# Predictions of a model fitted to DFT for possibly hypothetical materials

Y₂PdMg₃ [Pmm2, no. 25]; ML-r2SCAN meta-GGA; T_vis of a 10 nm film 40 %
Pb₃Zr₂TiO₉ [Cm, no. 8]; ML-r2SCAN meta-GGA; Fröhlich polaron coupling constant for holes 2.1
Ba₂F₃Si₅ [Ibam, no. 72]; ML-r2SCAN meta-GGA; ε2 at 1.25 eV excluding the intraband (Drude) term 7
La₅NS₄ [R3̄m, no. 166]; ML-r2SCAN meta-GGA; average sound speed v_avg 3.1 km s⁻¹
BaAl₂Si₃Pt₆ [P4₂nm, no. 102]; ML-r2SCAN meta-GGA; reflectivity at 550 nm 51 %
Y9Mn2Ga3Te20 [Cmc21]; ML-r2SCAN+rVV10; hole effective mass along the c axis 2.3 m_e
TiV₂Ni₆ [Immm, no. 71]; ML-r2SCAN meta-GGA; density 8.1 g/cm3
Ba₃Zr₃Zn₁₀ [P4/mmm, no. 123]; ML-r2SCAN meta-GGA; reflectivity at 633 nm 52 %